Crystal & Symmetry & Functional & Electronic permittivity \\
\hline
Sr2FeWO6 & P-1 & ML-HSE06 & 4.6 \\
RhAl$_{3}$O$_{6}$ & Pc & ML-r2SCAN & 4.4 \\